| crystal | space group | method | remark | estimated band-gap energy [eV] |
|---|---|---|---|---|
| hexagonal CaSn4O9 (calcium tin oxide) | P-6c2 | ML-HSE | - | 3.49 |
| monoclinic MnCr3Mo4N8 (manganese chromium molybdenum nitride) | C2/c | ML-HSE | - | 0.32 |
| trigonal KBiSnTe3 (potassium bismuth tin telluride) | P3m1 | ML-HSE | - | 1.16 |
| rhombohedral ClF2K | R-3m | ML-HSE | - | 4.95 |
| KLi2YCl6 | R3 | ML-HSE | - | 6.73 |
| Nd6Ge3Se14 | Cmm2 | ML-DD-r²SCANH with spin-orbit coupling | 4f levels left out | 1.64 |
| YTaO4 | C2/c | ML-HSE | - | 5.76 |
| triclinic RbMn3AlO8 (rubidium manganese aluminum oxide) | P-1 | ML-HSE | - | 3.49 |